{"compound": "Ba3O6W", "space_group": "P21/c", "method": "ML-r2SCAN meta-GGA", "Poisson ratio": 0.36}
{"compound": "PSe2", "space_group": "C2", "system": "interstitial H, Δμ at the growth limit of lowest defect ΔHf", "method": "ML-r2SCAN+rVV10 with HSE06 band edges", "remark": "further charges may be stable", "defect formation energy ΔHD,q (q = +1, EF = EV) [eV]": 0.5}
{"compound": "Li2BaCaBr6", "space_group": "R3", "method": "ML-r2SCAN+rVV10", "hole DOS effective mass [m₀]": 5}
{"compound": "Co2GaSn2", "space_group": "P4/mbm", "method": "ML-r2SCAN meta-GGA", "largest local spin moment inside an integration sphere [μB]": 0.8}
{"compound": "AgCo2", "space_group": "Cmcm", "method": "ML-r2SCAN meta-GGA", "66 component of the elastic stiffness tensor in Voigt notation [GPa]": 63}
{"compound": "AsNi6V", "space_group": "P4/mmm", "method": "ML-r2SCAN meta-GGA", "imaginary dielectric function ε2 (interband only) at 3 eV": 16}
{"compound": "O24Rh8Sm7Y", "space_group": "Cmc21", "method": "ML-r2SCAN meta-GGA", "energy separation between the two highest valence bands [eV]": 0.00}
{"compound": "CuO6PtRa3", "space_group": "C2/c", "method": "ML-r2SCAN meta-GGA", "average phonon frequency ⟨ω⟩ [cm^-1]": 264}